Machine-learning estimates, not calculations

surrogate HSE run on beta-Si₃N₄, defect pair of a niobium substitutional on silicon and an interstitial chromium atom finished: binding energy of the complex for Fermi energy at the conduction band edge (isolated defects minus complex) = 1.07 eV
ML-HSE run on AlN, defect pair of a bromine substitutional on nitrogen and a silicon substitutional on aluminum (remark: shallow levels aren't counted) finished: (3+/1+) thermodynamic transition level below the conduction band edge = 2.3 eV
ML-predicted HSE run on 4H-SiC, defect pair of a carbon antisite on the silicon site and a rhenium substitutional on silicon finished: binding energy of the complex for Fermi energy at the conduction band edge (isolated defects minus complex) = 0.42 eV
ML-estimated HSE run on BN (F-43m), Lu on B's site next to interstitial O finished: binding energy of the complex for (Lu_B-Oᵢ)²⁺ formed from Lu_B²⁺ + Oᵢ⁰ (isolated defects minus complex) = 1.41 eV
surrogate HSE run on alpha-quartz SiO2 (P3221), B on Si's site next to Ga on O's site finished: binding energy of the complex for neutral pair from neutral constituents (isolated defects minus complex) = 4.72 eV
estimated HSE run on ZnO, defect pair of a carbon substitutional on zinc and an oxygen vacancy finished: binding energy of the complex for (C_Zn-V_O)⁴⁺ formed from C_Zn²⁺ + V_O²⁺ (isolated defects minus complex) = -0.21 eV
surrogate HSE run on InGaZnO₄ (P2/m, #10), defect pair of a hafnium substitutional on zinc and a lithium substitutional on zinc, long-range-ordered alloy finished: binding energy of the complex for Fermi energy at the conduction band edge (isolated defects minus complex) = 0.9 eV
ML-estimated HSE run on beta-Ga2O3 (C2/m), Cl on O's site next to Si on O's site finished: binding energy of the complex for (Cl_O-Si_O)⁵⁺ formed from Cl_O¹⁺ + Si_O⁴⁺ (isolated defects minus complex) = -0.88 eV
ML-predicted HSE run on bixbyite In₂O₃ (Ia3̄, #206), interstitial platinum (Ptᵢ) diffusion, q=0 finished: migration barrier = 1.49 eV
ML-estimated r²SCAN run on Al, vacancy-assisted diffusion of substitutional sulfur on aluminum sites finished: migration barrier = 1.12 eV
surrogate HSE run on zinc-blende AlAs (F-43m), Ba on Al's site next to interstitial Fe (remark: shallow levels aren't counted) finished: (1+/0) thermodynamic transition level below the conduction band edge = 1.36 eV
surrogate HSE run on argutite (GeO₂), defect pair of an antimony substitutional on germanium and an interstitial copper atom (remark: shallow levels aren't counted) finished: (3+/2+) thermodynamic transition level above the valence band edge = 1.3 eV
ML-HSE run on monoclinic HfO₂, defect pair of a molybdenum substitutional on hafnium and an yttrium substitutional on hafnium (remark: shallow levels aren't counted) finished: (1-/2-) thermodynamic transition level above the valence band edge = 4.82 eV
surrogate HSE run on GaP, defect pair of an yttrium substitutional on gallium and an interstitial fluorine atom (remark: shallow levels aren't counted) finished: (1+/1-) thermodynamic transition level above the valence band edge = 0.37 eV
surrogate HSE run on diamond-cubic C (Fd3̄m, #227), vacancy-assisted diffusion of substitutional potassium on carbon sites, q=+1 finished: migration barrier = 8.3 eV
ML-estimated HSE run on theta-Al₂O₃ (C2/m, #12), defect pair of a tungsten substitutional on aluminum and an aluminum vacancy finished: binding energy of the complex for (W_Al-V_Al)²⁻ formed from W_Al¹⁺ + V_Al³⁻ (isolated defects minus complex) = 1.71 eV
surrogate HSE run on hexagonal La2O3 (P-3m1), Ag on La's site next to Sn on La's site finished: binding energy of the complex for (Ag_La-Sn_La)⁵⁻ formed from Ag_La²⁻ + Sn_La³⁻ (isolated defects minus complex) = -0.33 eV
surrogate HSE run on rutile TiO₂, defect pair of an interstitial chlorine atom and an interstitial nitrogen atom finished: binding energy of the complex for (Clᵢ-Nᵢ)²⁺ formed from Clᵢ¹⁺ + Nᵢ¹⁺ (isolated defects minus complex) = 0.43 eV
estimated HSE run on zircon-type ZrSiO₄, defect pair of a potassium substitutional on silicon and a phosphorus substitutional on silicon (remark: shallow levels aren't counted) finished: (1-/2-) thermodynamic transition level above the valence band edge = 2.58 eV
ML-predicted r²SCAN run on orthorhombic Si₂N₂O (Cmc2₁, #36), vacancy-assisted diffusion of substitutional chlorine on nitrogen sites, q=-1 finished: migration barrier = 4.69 eV
ML-estimated HSE run on ZnSe, defect pair of a zinc vacancy and an interstitial cobalt atom (remark: shallow levels aren't counted) finished: (2+/1+) thermodynamic transition level above the valence band edge = 0.03 eV
ML-HSE run on ordered Hf₀.₅Zr₀.₅O₂ (Pc, #7), defect pair of a carbon substitutional on oxygen and a calcium substitutional on zirconium, long-range-ordered alloy (remark: shallow levels aren't counted) finished: (0/1-) thermodynamic transition level above the valence band edge = 3.51 eV
surrogate HSE run on GaN, defect pair of a molybdenum substitutional on gallium and an interstitial potassium atom finished: binding energy of the complex for Fermi energy at mid-gap (isolated defects minus complex) = -0.25 eV
ML-predicted HSE run on 2H-MoS₂, defect pair of a copper substitutional on molybdenum and a lanthanum substitutional on molybdenum (remark: shallow levels aren't counted) finished: (1-/2-) thermodynamic transition level above the valence band edge = 0.74 eV